amorphous hafnium scandium oxide (Hf0.79Sc0.21O1.895)
functional: ML-r2SCAN
remark: a learned potential made the glass
static dielectric constant ε0: 20

amorphous Ta44Si39H17 at 2.649 g/cm³
functional: ML-r2SCAN
remark: a learned potential made the glass
static dielectric constant ε0: 17

amorphous lanthanum yttrium phosphorus oxide (Y/(La+Y+P) = 0.25, P/(La+Y+P) = 0.18)
functional: ML-r2SCAN
remark: a learned potential made the glass
static dielectric constant ε0: 20

amorphous tantalum barium hafnium oxide (Ba/(Ta+Ba+Hf) = 0.19, Hf/(Ta+Ba+Hf) = 0.12)
functional: ML-r2SCAN
remark: a learned potential made the glass
static dielectric constant ε0: 17

amorphous SiBON (33.2 at.% Si, 1 at.% B, 61.1 at.% O and 4.6 at.% N)
functional: ML-r2SCAN
remark: a learned potential made the glass
static dielectric constant ε0: 4.0

amorphous Sn72Ge14Al14 oxide
functional: ML-r2SCAN
remark: a learned potential made the glass
static dielectric constant ε0: 13

amorphous zinc silicon oxide (Zn0.89Si0.11O1.11)
functional: ML-r2SCAN
remark: a learned potential made the glass
static dielectric constant ε0: 11

amorphous B73Si18Ga9 oxide
functional: ML-r2SCAN
remark: a learned potential made the glass
static dielectric constant ε0: 3.9

amorphous Zr68P19Li13 oxide
functional: ML-r2SCAN
remark: a learned potential made the glass
static dielectric constant ε0: 17

amorphous zirconium aluminum tin oxide (Al/(Zr+Al+Sn) = 0.28, Sn/(Zr+Al+Sn) = 0.07)
functional: ML-r2SCAN
remark: a learned potential made the glass
static dielectric constant ε0: 19

amorphous SiAlON (29.4 at.% Si, 10.3 at.% Al, 31.9 at.% O and 28.3 at.% N)
functional: ML-r2SCAN
remark: a learned potential made the glass
static dielectric constant ε0: 7.2

amorphous HfLuAlON (34.1 at.% Hf, 3.9 at.% Lu, 1.2 at.% Al, 30.4 at.% O and 30.4 at.% N)
functional: ML-r2SCAN
remark: a learned potential made the glass
static dielectric constant ε0: 24

amorphous Te-Zr-O (cation ratio Te:Zr = 89:11)
functional: ML-r2SCAN
remark: a learned potential made the glass
static dielectric constant ε0: 22

amorphous IGTO (Sn:Ga:In = 51:27:22)
functional: ML-r2SCAN
remark: a learned potential made the glass
static dielectric constant ε0: 14

amorphous barium tantalum hafnium oxide (Ta/(Ba+Ta+Hf) = 0.31, Hf/(Ba+Ta+Hf) = 0.24)
functional: ML-r2SCAN
remark: a learned potential made the glass
static dielectric constant ε0: 15

amorphous tantalum hafnium titanium silicon oxide (Hf/(Ta+Hf+Ti+Si) = 0.28, Ti/(Ta+Hf+Ti+Si) = 0.13, Si/(Ta+Hf+Ti+Si) = 0.13)
functional: ML-r2SCAN
remark: a learned potential made the glass
static dielectric constant ε0: 16

amorphous lanthanum aluminum tantalum oxide (Al/(La+Al+Ta) = 0.24, Ta/(La+Al+Ta) = 0.16)
functional: ML-r2SCAN
remark: a learned potential made the glass
static dielectric constant ε0: 21

amorphous Si0.371B0.629:H (38 at.% H, 2.020 g/cc)
functional: ML-r2SCAN
remark: a learned potential made the glass
static dielectric constant ε0: 13

amorphous Se-P-Ge-In (30 at.% P, 28 at.% Ge and 10 at.% In, balance Se)
functional: ML-r2SCAN
remark: a learned potential made the glass
static dielectric constant ε0: 18

amorphous Sn54Hf34In12 oxide
functional: ML-r2SCAN
remark: a learned potential made the glass
static dielectric constant ε0: 16

amorphous Pb-Ta-H (15 at.% Ta and 10 at.% H, balance Pb, 2.244 g/cc)
functional: ML-r2SCAN
remark: a learned potential made the glass
static dielectric constant ε0: 22

amorphous Ti44Ni33Nb23 oxide
functional: ML-r2SCAN
remark: a learned potential made the glass
static dielectric constant ε0: 24

amorphous ITZO (Sn:In:Zn = 39:38:23)
functional: ML-r2SCAN
remark: a learned potential made the glass
static dielectric constant ε0: 15

amorphous tin lead tungsten oxide (Pb/(Sn+Pb+W) = 0.36, W/(Sn+Pb+W) = 0.14)
functional: ML-r2SCAN
remark: a learned potential made the glass
static dielectric constant ε0: 18

amorphous Ti67Lu17Ta16 oxide
functional: ML-r2SCAN
remark: a learned potential made the glass
static dielectric constant ε0: 25

amorphous tungsten silicon zinc aluminum oxide (Si/(W+Si+Zn+Al) = 0.23, Zn/(W+Si+Zn+Al) = 0.21, Al/(W+Si+Zn+Al) = 0.13)
functional: ML-r2SCAN
remark: a learned potential made the glass
static dielectric constant ε0: 8

amorphous lanthanum silicon niobium oxide (Si/(La+Si+Nb) = 0.38, Nb/(La+Si+Nb) = 0.06)
functional: ML-r2SCAN
remark: a learned potential made the glass
static dielectric constant ε0: 17

amorphous zinc germanium lanthanum oxide (Ge/(Zn+Ge+La) = 0.37, La/(Zn+Ge+La) = 0.14)
functional: ML-r2SCAN
remark: a learned potential made the glass
static dielectric constant ε0: 13

amorphous Al45Hf41Sc14 oxynitride with 28% N
functional: ML-r2SCAN
remark: a learned potential made the glass
static dielectric constant ε0: 16

amorphous H48C34Si11O7 at 2.254 g/cm³
functional: ML-r2SCAN
remark: a learned potential made the glass
static dielectric constant ε0: 5.4

amorphous Sb-As-In (16 at.% As and 15 at.% In, balance Sb)
functional: ML-r2SCAN
remark: a learned potential made the glass
static dielectric constant ε0: 36

amorphous tantalum yttrium silicon oxide (Y/(Ta+Y+Si) = 0.31, Si/(Ta+Y+Si) = 0.1)
functional: ML-r2SCAN
remark: a learned potential made the glass
static dielectric constant ε0: 17